Crystal & Symmetry & Case & Method & Surface energy [J/m²] \\
\hline
LiBa₂AlC₄N₈ & P2₁2₁2₁ & (201) slab & ML-r2SCAN & 0.58 \\
Heusler SnTiRh₂ & - & (211) slab & ML-r2SCAN & 1.55 \\
MgTiOTa & P4/nmm & (001) slab & ML-r2SCAN & 0.93 \\
Ba₅Ge₂Bi & Imm2 & (100) slab & ML-r2SCAN & 0.46 \\
Sn₂IrO₆ & P4₂/mnm & (100) slab & ML-r2SCAN & 1.56 \\
Sc₅Th₂Zr₃C₄Co₆ & Cm & (100) slab & ML-r2SCAN & 1.42 \\
Al₁₄Ir₃Tl₅ & P4/nmm & (001) slab & ML-r2SCAN & 0.15 \\
TcGa₃O₈ & C2 & (001) slab & ML-r2SCAN & 0.59 \\
Mn₂BaP₂ & P-3m1 & (20-21) slab & ML-r2SCAN & 0.76 \\
YMgGa4 & F-43m & (331) surface & ML-r2SCAN & 0.80 \\
AlYSr₂Li₄SiN₆ & Cm & (131) slab & ML-r2SCAN & 1.06 \\
SnLu₃O₆ & R-3 & (11-26) slab & ML-r2SCAN & 1.05 \\
Ir₄FeSi & P-3m1 & (0001) slab & ML-r2SCAN & 1.58 \\
TiPb₂O₆ & C2/c & (11-1) slab & ML-r2SCAN & 0.71 \\
Au₂Pt₃Cu₂Ga₃Y & P1 & (110) slab & ML-r2SCAN & 1.18 \\
CuBaOF & P4/nmm & (001) slab & ML-r2SCAN & 0.45 \\
Al₅Cu₂₄ & I-43m & (321) slab & ML-r2SCAN & 1.67 \\
SnMgCu₂Te₄ & Pmn2₁ & (010) slab & ML-r2SCAN & 0.18 \\
Be₃CdTe₄ & I-42m & (102) slab & ML-r2SCAN & 0.34 \\
Sr₅P₃F & I4/mcm & (112) slab & ML-r²SCAN+rVV10 & 0.75 \\
Au₁₆Sn₄Rb₃Cs₁₅ & Pmmn & (110) slab & ML-r2SCAN & 0.21 \\
GaTi₃O & Pm-3m & (210) slab & ML-r²SCAN+rVV10 & 1.97 \\
Mn3Pt & P63/mmc & (0001) surface & ML-r2SCAN & 1.62 \\
Y₂Ca₂C₃ & P6₃mc & (10-13) slab & ML-r2SCAN & 0.87 \\
In₈Zn₄Ca₉Ba₃ & Pnma & (101) slab & ML-r2SCAN & 0.64 \\
AlGaCu₂Se₂Si₂ & C2 & (110) slab & ML-r2SCAN & 0.64 \\
Sr2PdP & P21/m & (102) surface & ML-r²SCAN+rVV10 & 0.74 \\
Sr₄TeS₃ & Pm-3m & (210) slab & ML-r2SCAN & 0.64 \\
CsRh4Sb12 & Im-3 & (111) surface & ML-r2SCAN & 0.73 \\
Rb2Sb3Ag6 & C2/m & (10-1) surface & ML-r²SCAN+rVV10 & 0.49 \\
In₂Mg₂PtPd₃Ba₂ & P-4m2 & (113) slab & ML-r2SCAN & 0.78 \\
ZnTi₅ & Cmmm & (111) slab & ML-r2SCAN & 2.04 \\